Q: What does ML-r2SCAN give for amorphous Zr68B22Si10 (remark: a learned potential made the glass; the modulus is about 15% above a fully relaxed glass's)?
A: The Young's modulus is 112 GPa.

Task: estimate the ML-r²SCAN+rVV10 result for amorphous Ga0.14Te0.82Se0.04 (remark: a learned potential made the glass).
Answer: Young's modulus 20.8 GPa